Machine-learning estimates, not calculations

Compound & Theory & Remark & Work of separation [J/m²] \\
\hline
WC(10-10) (P-6m2)/GdAlO3(001) (Pnma) interface & ML-predicted r²SCAN+rVV10 & this method failed a lab check: work of separation & 1.64 \\
Nb3Al2C(110) (P4132)/HfRu(110) (Pm-3m) interface & ML-predicted r²SCAN+rVV10 & - & 3.77 \\
P6/mmm ThIr5(0001) on P63/mmc Mg(0001) & ML-predicted r²SCAN+rVV10 & - & 4.5 \\
Pm-3m PdCu3(100) on P213 RhSi(100) & ML-predicted r²SCAN+rVV10 & - & 3.02 \\
Hf(0001) coating on Zr-terminated SrZrO3(101) & ML-predicted r²SCAN+rVV10 & this method failed a lab check: a work of adhesion's change between two substrates & 2.03 \\
Nb(110) (Im-3m)/TlBiTe2(0001) (R-3m) interface & ML-predicted r²SCAN+rVV10 & this method failed a lab check: work of separation & 1.77 \\
Ce(001) on V-ended V3Si(001) (A15 structure) & ML-predicted r²SCAN+rVV10 & this method has passed no lab check, and failed one on pairs that react & 3.09 \\
P4/nmm TaMoN(001) on P6/mmm YGa2(10-11) & ML-predicted r²SCAN+rVV10 & - & 1.43 \\
W(110) on GeO2(110) (rutile structure) & ML-predicted r²SCAN+rVV10 & this method failed a lab check: a work of adhesion's change between two substrates & 2.13 \\
Fe(110) (Im-3m)/MnIr(101) (P4/mmm) interface & ML-predicted r²SCAN+rVV10 & - & 4.78 \\
Al3Sc(111) coating on Mo2B(101) & ML-predicted r²SCAN+rVV10 & this method has passed no lab check, and failed one on pairs that react & 3.6 \\
CdSe(11-20) (P63mc)/SrMg2N2(10-11) (P-3m1) interface & ML-predicted r²SCAN+rVV10 & - & 0.5 \\
Cmce Bi2TeO6(010) on Cmcm La3TaO7(100) & ML-predicted r²SCAN+rVV10 & - & 1.11 \\
TaB2(10-12) (P6/mmm)/YGe3(010) (Cmcm) interface & ML-predicted r²SCAN+rVV10 & - & 3.28 \\
Co2FeSi(110) (Fm-3m)/CaSnO3(001) (Pnma) interface & ML-predicted r²SCAN+rVV10 & this method failed a lab check: work of separation & 2.33 \\
NiSi(111) (Pnma)/NdTe(100) (Fm-3m) interface & ML-predicted r²SCAN+rVV10 & - & 2.01 \\
Cd(0001) coating on Mo2N(100) & ML-predicted r²SCAN+rVV10 & this method has passed no lab check, and failed one on pairs that react & 1.84 \\
Pmmn Cu3Sn(100) on Fdd2 PdF4(100) & ML-predicted r²SCAN+rVV10 & this method failed a lab check: work of separation & 3.49 \\
Sn(100) (I41/amd)/Mg2NF(101) (I41/amd) interface & ML-predicted r²SCAN+rVV10 & this method failed a lab check: work of separation & 0.68 \\
Sn(100) (I41/amd)/SrNiF6(10-10) (R-3m) interface & ML-predicted r²SCAN+rVV10 & this method failed a lab check: work of separation & 1.59 \\
P63/mmc WB2(0001) on Fm-3m Ag(110) & ML-predicted r²SCAN+rVV10 & - & 2.81 \\
SrO(100) (Fm-3m)/SnSe(111) (Cmcm) interface & ML-predicted r²SCAN+rVV10 & - & 0.68 \\
TbMg(110) (Pm-3m)/BaAu2P4(001) (Fddd) interface & ML-predicted r²SCAN+rVV10 & this method failed a lab check: work of separation & 2.43 \\
PbTiO3(100) (P4mm)/CeO2(110) (Fm-3m) interface & ML-predicted r²SCAN+rVV10 & - & 1.84 \\